Approximate values: calculated results with some random noise added.

For a Σ9(114) grain boundary in W with B in hole 1, the approximate r2SCAN (Ansatz, on a learned potential's structure, coarse mesh) segregation energy per defect is -3.85 eV.
[approximate r2SCAN+rVV10 with HSE06 band edges] The conduction offset (film less substrate) for BaTiF6 (10-10) [R-3m] covered by RbHoO2 (10-14) [R-3m] (remark: 4f levels left out) is 3.67 eV.
In this work, the hole barrier from the lower sheet into the upper for 1L-LaOBr/1L-HfSSe (remark: this method failed a lab check: barrier for holes) at the approximate r2SCAN+rVV10 with HSE06 band edges level is 2.2 eV.
In this work, the electron barrier from the first layer into the second for the junction between β-Al0.25Ga1.75O3 and β-Al0.75In0.25GaO3 on a (−201) β-Ga2O3 substrate at the approximate dielectric-dependent hybrid + SOC level is about 0.41 eV.
The short answer is that the approximate hybrid DFT (HSE06) segregation energy (from the interior of Si) for Mg replacing Ge or Si at the interface between Si0.5Ge0.5 and the Si(001) substrate (1.69·10¹⁴ at./cm²) (remark: the alloy is an ordered stand-in) is about -0.55 eV.
Next is Cl on O's site next to Ge on Zr's site in monoclinic ZrO2 (P21/c) (remark: Cl_O–Ge_Zr(+5) may not be converged; the host may rearrange around Cl_O–Ge_Zr(+5)), where approximate DFT (r2SCAN) puts the transition level above valence band (+5/+1) at about -0.27 eV.
Applied to a pair made of a N-on-O substitution and a Ta-on-Hf substitution (NO–TaHf) in ordered Hf0.5Zr0.5O2 (#7, ordered alloy), approximate hybrid DFT (HSE06) gives the transition level below conduction band (0/-1) as 0.7 eV.
Note that the approximate DFT (r2SCAN) lowest energy found relative to the nearest pair (charge -4, 4.56 Å apart) for a pair made of a Ca-on-Zr substitution and a Ca-on-Zr substitution (CaZr–CaZr) in monoclinic zirconia is about -0.24 eV.
Based on approximate DFT (r2SCAN), the migration barrier (in all three dimensions) for Be migration by the interstitial mechanism in In2O3 (Ia-3, bixbyite, charge +2) is estimated at 1.56 eV.
Result for Cu alloyed with Br (T = 750 K), approximate DFT (r2SCAN) level, segregation energy at the deepest site: about -1.19 eV.
Approximate DFT (r2SCAN) | V_Rh-mediated Re_Rh diffusion in fcc rhodium | vacancy formation energy | 1.9 eV
Note on Ga2O3 (0001) [R-3c] covered by ZnTe (111)B [F-43m]: conduction offset (film less substrate) with approximate r2SCAN+rVV10 with HSE06 band edges is -0.07 eV.
For the interface between Ge and the Si(001) substrate, the approximate hybrid DFT (HSE06) conduction band offset (Ge less Si) is 0.2 eV.
